Estimates for ideal, clean interfaces

At the ML-estimated r²SCAN+rVV10 level, P63/mcm Y5Si3(10-10) on Fm-3m Pd(111) shows a work of separation of 4.3 J/m².
According to ML-estimated r²SCAN+rVV10, Sr3SnO(100)/tetragonal HfO2(100) (remark: this method failed a lab check: work of separation) has a work of separation of 1.7 J/m².